{"compound": "CoVGe2", "space_group": "Cmcm, No. 63", "method": "ML-r2SCAN meta-GGA", "wavelength (dip in reflectance) [nm]": 461}
{"compound": "Y2Sc10Al", "space_group": "Fmmm, No. 69", "method": "ML-r2SCAN meta-GGA", "wavelength (dip in reflectance) [nm]": 456}
{"compound": "MgIn4Si3", "space_group": "P4/mmm", "method": "ML-r2SCAN meta-GGA", "wavelength (dip in reflectance) [nm]": 582}
{"compound": "Y3NiAl3Sn2", "space_group": "P-62m", "method": "ML-r2SCAN meta-GGA", "wavelength (dip in reflectance) [nm]": 492}
{"compound": "Sc3AsOS", "space_group": "P21/m, No. 11", "method": "ML-r2SCAN meta-GGA", "wavelength (dip in reflectance) [nm]": 580}
{"compound": "Ga3AgSr", "space_group": "Cmcm, No. 63", "method": "ML-r2SCAN meta-GGA", "wavelength (dip in reflectance) [nm]": 462}
{"compound": "SrNiPtMg2", "space_group": "I-4m2", "method": "ML-r2SCAN meta-GGA", "wavelength (dip in reflectance) [nm]": 502}
{"compound": "Sb4PtTe2S", "space_group": "P2/m, No. 10", "method": "ML-r²SCAN+rVV10", "wavelength (dip in reflectance) [nm]": 565}
{"compound": "TbZn5CuAu3", "space_group": "Cm", "method": "ML-r2SCAN meta-GGA", "wavelength (dip in reflectance) [nm]": 461}
{"compound": "Ru4Mg3YBa2", "space_group": "P-4m2, No. 115", "method": "ML-r2SCAN meta-GGA", "wavelength (dip in reflectance) [nm]": 482}
{"compound": "CuCo2Nb", "space_group": "P4/mmm, No. 123", "method": "ML-r2SCAN meta-GGA", "wavelength (dip in reflectance) [nm]": 479}
{"compound": "Mg4C2AlF", "space_group": "P-6m2, No. 187", "method": "ML-r2SCAN meta-GGA", "wavelength (dip in reflectance) [nm]": 519}
{"compound": "Ti6PdAu", "space_group": "Pm-3", "method": "ML-r2SCAN meta-GGA", "wavelength (dip in reflectance) [nm]": 409}
{"compound": "Co6GaP", "space_group": "Pm-3", "method": "ML-r2SCAN meta-GGA", "wavelength (dip in reflectance) [nm]": 472}
{"compound": "BiAg5Se6", "space_group": "C2/m, No. 12", "method": "ML-r2SCAN meta-GGA", "wavelength (dip in reflectance) [nm]": 495}
{"compound": "TaPd4Te", "space_group": "P4/mmm, No. 123", "method": "ML-r2SCAN meta-GGA", "wavelength (dip in reflectance) [nm]": 490}
{"compound": "GaAg4Te5", "space_group": "I4/m, No. 87", "method": "ML-r²SCAN+rVV10", "wavelength (dip in reflectance) [nm]": 528}
{"compound": "CoMnCaSb2", "space_group": "I-4m2, No. 119", "method": "ML-r2SCAN meta-GGA", "wavelength (dip in reflectance) [nm]": 478}
{"compound": "Pd2Mg2HgAs2", "space_group": "R-3m, No. 166", "method": "ML-r2SCAN meta-GGA", "wavelength (dip in reflectance) [nm]": 483}
{"compound": "ReMoSi2", "space_group": "P42/m, No. 84", "method": "ML-r2SCAN meta-GGA", "wavelength (dip in reflectance) [nm]": 543}
{"compound": "AgCu2Sb", "space_group": "F-43m, No. 216", "method": "ML-r2SCAN meta-GGA", "wavelength (dip in reflectance) [nm]": 542}
{"compound": "LaCBaIn2", "space_group": "I-4m2, No. 119", "method": "ML-r2SCAN meta-GGA", "wavelength (dip in reflectance) [nm]": 525}
{"compound": "Al5Pt2Sr", "space_group": "Immm, No. 71", "method": "ML-r2SCAN meta-GGA", "wavelength (dip in reflectance) [nm]": 522}
{"compound": "Ba2CuN2", "space_group": "I4/mmm", "method": "ML-r2SCAN meta-GGA", "wavelength (dip in reflectance) [nm]": 561}
{"compound": "ordered BaLaGa2Sn1.5Ge0.5", "space_group": "P-3m1, No. 164", "method": "ML-r2SCAN meta-GGA", "wavelength (dip in reflectance) [nm]": 508}
{"compound": "Ga2NiZr", "space_group": "P4/mmm, No. 123", "method": "ML-r2SCAN meta-GGA", "wavelength (dip in reflectance) [nm]": 503}
{"compound": "AlMn2SrGe", "space_group": "Imm2, No. 44", "method": "ML-r2SCAN meta-GGA", "wavelength (dip in reflectance) [nm]": 500}
{"compound": "TlFe6Si", "space_group": "R-3m, No. 166", "method": "ML-r2SCAN meta-GGA", "wavelength (dip in reflectance) [nm]": 459}
{"compound": "PtSrAs3", "space_group": "Pmn21, No. 31", "method": "ML-r²SCAN+rVV10", "wavelength (dip in reflectance) [nm]": 516}
{"compound": "Pd3IrAl4", "space_group": "I4/mmm", "method": "ML-r2SCAN meta-GGA", "wavelength (dip in reflectance) [nm]": 446}
{"compound": "In6Ca2P3", "space_group": "P-62m, No. 189", "method": "ML-r2SCAN meta-GGA", "wavelength (dip in reflectance) [nm]": 603}
{"compound": "Ni4In7Zn2La4", "space_group": "Pnma, No. 62", "method": "ML-r2SCAN meta-GGA", "wavelength (dip in reflectance) [nm]": 475}